Surrogate-model predictions

According to surrogate r²SCAN+rVV10, cubic SrTiO3(100) deposited on α-Li2O(111) has a W_sep of 1.7 J m-2. According to surrogate r²SCAN+rVV10, hexagonal Cr2AlC(10-10) deposited on rhombohedral PdCoO2(01-12) has a W_sep of 2.59 J m-2. At the surrogate r²SCAN+rVV10 level, rhombohedral ZnCO3(10-14) deposited on cubic RuSi(100) shows a W_sep of 0.74 J m-2. At the surrogate r²SCAN+rVV10 level, P-3m1 BaMg2Bi2(0001) on R-3c CaCO3(10-14) shows a W_sep of 0.96 J m-2. According to surrogate r²SCAN+rVV10, matlockite-type BaHBr(001) deposited on tetragonal HgCdTe2(001) [zincblende (100)] has a W_sep of 0.42 J m-2. According to surrogate r²SCAN+rVV10, a film of Ag(001) on SiO2(001) (α-cristobalite structure) (remark: this method failed a lab check: a work of adhesion's change between two substrates) has a W_sep of 1.14 J m-2. At the surrogate r²SCAN+rVV10 level, β-DyH2(111) deposited on cubic C(100) (remark: this method failed a lab check: work of separation) shows a W_sep of 3.77 J m-2. According to surrogate r²SCAN+rVV10, tetragonal Nb4O5(101) deposited on trigonal Sc2C(10-10) has a W_sep of 2.56 J m-2.